# Learned estimates of DFT results for known or invented materials (not simulated directly)

[ML-r2SCAN] Ca6MnBi2 in P-62m: formation energy = -0.6 eV/atom
[ML-r2SCAN] Al2 O11 Si2 Sr4 in #5: static k value = 13
[ML-r2SCAN] Al1 C2 Nb2 in #166, (0001) surface plane: work function φ = 4.4 eV
[ML-r2SCAN+rVV10] CuPd(110)/PdSi(111) interface (remark: this method failed a lab check): separation work = 3.3 J/m^2
[ML-r2SCAN] PdTi on amorphous HfSiO4 (remark: a learned potential made the glass): unrelaxed interfacial separation energy per unit area = 2.0 J/m^2
[ML-r2SCAN+rVV10] hexagonal Ti(0001) on a hexagonal La2O2S(0001) substrate (remark: this method failed a lab check): ideal work of separation (W_sep) = 2.2 J/m^2
[ML-r2SCAN] a-ZrO2–PtRh interface (remark: a learned potential made the glass): unrelaxed interfacial separation energy per unit area = 1.6 J/m^2
[ML-r2SCAN] Ge4 La3 Si2 in #12: bulk modulus B = 73 GPa
[ML-r2SCAN] Bi1 La1 N1 O5 Sr1 Ta1 in #44: formation energy = -2.6 eV/atom
[ML-r2SCAN+U] Mn2AsBiO6 in P21/c (remark: without LO-TO splitting): top zone-centre optical mode = 730 1/cm
[ML-r2SCAN+rVV10] melt-quenched amorphous Si23.8Y9.8Ti1.4O65 (remark: a learned potential made the glass): elastic modulus (E) = 77 GPa
[ML-r2SCAN] Zr5Rh4Pd in P4/mmm: shear modulus μ = 31 GPa